# A fitted model's guesses for materials that may not exist

| compound | symmetry | theory | optical anisotropy Δn (589 nm) |
|---|---|---|---|
| Cu4Co3AlO8 | P63/mmc | ML-r²SCAN+U | 0.245 |
| RbK5Br6 | No. 12 | ML-r²SCAN+rVV10 shifted to the HSE06 gap | 0.0010 |
| TlHAt2 | No. 140 | ML-r²SCAN+rVV10 shifted to the HSE06 gap | 0.212 |
| Hg2ZnTeS2 | No. 36 | ML-r²SCAN+rVV10 shifted to the HSE06 gap | 0.122 |
| CdZnSiTe4 | No. 82 | ML-r²SCAN shifted to the HSE06 gap | 0.045 |
| PdCrHfO6 | No. 102 | ML-r²SCAN shifted to the HSE06 gap | 0.221 |
| ScTlHPO3 | C2 | ML-r²SCAN+rVV10 shifted to the HSE06 gap | 0.088 |
| RbAcCoO4 | No. 11 | ML-r²SCAN+U shifted to the HSE06 gap | 0.156 |
| C15H21N2P | P-1 | ML-r²SCAN+rVV10 shifted to the HSE06 gap | 0.196 |
| Rb2NiCl2F4 | No. 139 | ML-r²SCAN shifted to the HSE06 gap | 0.62 |
| KPbF3 | No. 11 | ML-r²SCAN+rVV10 shifted to the HSE06 gap | 0.052 |
| K4SnGeSe6 | No. 1 | ML-r²SCAN+rVV10 shifted to the HSE06 gap | 0.185 |